According to ML-r2SCAN meta-GGA, AsPt (space group P2<sub>1</sub>/c) has a Poisson's coefficient ν of 0.35.